These calculated values have been blurred a little, so none is exact

Within approximate hybrid DFT (HSE06), an aluminum–copper defect pair (Al_{Hf}–Cu_{i}) in monoclinic hafnium oxide is found to have a (0/+1) CTL above the VBM of 2.51 eV.